{"compound": "Nb2C(10-10) slab", "space_group": "P-3m1", "method": "ML-DFT-r2SCAN", "surface energy per unit area [J/m2]": 3.10}
{"compound": "K3PS3", "space_group": "P2_13", "method": "ML-r2SCAN and r2SCAN+rVV10", "high-frequency dielectric constant ε∞": 3.35}